Calculated results with some random noise added

Q: What does approximate HSE06 give for a complex of F substituting for O and a missing O atom in baddeleyite-type HfO2?
A: The binding energy (attraction positive) for F_O(0) + v_O(-2) → F_O–v_O(-2) is -0.02 eV.

Task: estimate the approximate HSE06 result for substitutional Y on the Ge site in the first coordination shell of Y at a site normally held by Ge in α-quartz GeO2 (P3121) (remark: Y_Ge can rearrange into a lower defect).
Answer: neutral complex dissociation energy 2.95 eV

Task: estimate the approximate HSE06 result for Ga substituting for Si with one N atom in place of a host O atom as its nearest neighbour in α-quartz SiO2.
Answer: neutral complex dissociation energy 1.76 eV

Task: estimate the approximate HSE06 result for a C_N substitution paired with an O atom at an interstitial site in β-Si3N4 (P63/m).
Answer: energy lowering upon pairing, C_N(+1) + O_i(+1) → C_N–O_i(+2) 2.91 eV

Q: What does approximate HSE06 give for F on O's site next to N on O's site in hexagonal La2O3 (P-3m1)?
A: The binding energy of the pair in charge state -2 is 0.01 eV.

Task: estimate the approximate HSE06 result for a complex of a vacant sulfur site and a missing sulfur atom in zinc-blende ZnS.
Answer: binding energy for E_F pinned at the valence band's top -1.45 eV

Q: What does approximate HSE06 give for the Ge_In-Mo_In pair in bixbyite In2O3 (Ia-3)?
A: The charge-conserving binding energy for Ge_In(+1) + Mo_In(+2) → Ge_In–Mo_In(+3) is -0.31 eV.

Task: estimate the approximate HSE06 result for Al on Si's site next to B on C's site in 4H-SiC.
Answer: binding energy in the neutral charge state 1.29 eV

Q: What does approximate HSE06 give for Ti on Mo's site next to interstitial H in 2H-MoS2?
A: The complex binding energy, Ti_Mo(-2) + H_i(+1) → Ti_Mo–H_i(-1) is 1.45 eV.

Q: What does approximate HSE06 give for the Ti_Mg-V_Mg pair in MgO (Fm-3m)?
A: The binding energy of the complex formed via Ti_Mg(+2) + v_Mg(-2) → Ti_Mg–v_Mg(0) is 2.08 eV.

Q: What does approximate HSE06 give for N in place of one P atom paired with a V_P vacancy in zinc-blende GaP (remark: N_P–v_P can rearrange into a lower defect; v_P can rearrange into a lower defect)?
A: The complex binding energy, N_P(0) + v_P(+1) → N_P–v_P(+1) is -0.04 eV.

Q: What does approximate HSE06 give for the nearest-neighbour configuration of the Cl interstitial and Sn on the Si sublattice in Si-I?
A: The binding energy of the 0 complex is 0.06 eV.

Q: What does approximate HSE06 give for B on the C sublattice next to N substituting for C in diamond (C)?
A: The pair binding energy at total charge -1 is 1.17 eV.

Task: estimate the approximate HSE06 result for the P-on-Se substitution next to the P-on-Se substitution in bulk 2H-WSe2 (remark: P_Se–P_Se(-1) has its parts in two layers).
Answer: stabilization energy of the pair in P_Se(-1) + P_Se(0) → P_Se–P_Se(-1) -0.09 eV

Task: estimate the approximate HSE06 result for Ca on La's site next to Ca on La's site in rhombohedral LaAlO3 (R-3c).
Answer: complex binding energy with E_F at the conduction band's bottom -0.04 eV

Task: estimate the approximate HSE06 result for La substituting for Hf directly beside substitutional N on the O site in zircon-type HfSiO4.
Answer: complex binding energy for total charge -1 -0.02 eV

Q: What does approximate HSE06 give for one Zr atom in place of a host Al atom next to Zn substituting for Al in wurtzite AlN?
A: The binding energy for Zn_Al(-1) + Zr_Al(0) → Zn_Al–Zr_Al(-1) is 0.25 eV.

Q: What does approximate HSE06 give for a V_B vacancy beside C in place of one B atom in BN (F-43m)?
A: The fixed-charge binding energy for C_B(+1) + v_B(-2) → C_B–v_B(-1) is 1.83 eV.

Task: estimate the approximate HSE06 result for substitutional Ge on the Al sublattice next to N substituting for O in α-Al2O3.
Answer: complex binding energy with E_F at mid-gap 1.73 eV

Task: estimate the approximate HSE06 result for the nearest-neighbour configuration of Fe at a site normally held by Ga and the N_i defect in wurtzite GaN (P63mc).
Answer: neutral complex dissociation energy 0.86 eV

Task: estimate the approximate HSE06 result for the first-neighbour pair formed by a single Ge atom replacing Y and N occupying one O site in C-type Y2O3.
Answer: binding energy for Ge_Y(+1) + N_O(+3) → Ge_Y–N_O(+4) 1.33 eV

Task: estimate the approximate HSE06 result for interstitial H next to interstitial H in wurtzite BeO.
Answer: binding energy (positive if they attract) (Fermi level at mid-gap) 1.09 eV

Q: What does approximate HSE06 give for the nearest-neighbour pair of a single O vacancy and Ga occupying one Zn site in wurtzite ZnO?
A: The E_B (neutral) is -0.48 eV.

Q: What does approximate HSE06 give for Ga occupying one Sn site and K substituting for Sn side by side in litharge-type SnO?
A: The E_B (neutral) is 0.53 eV.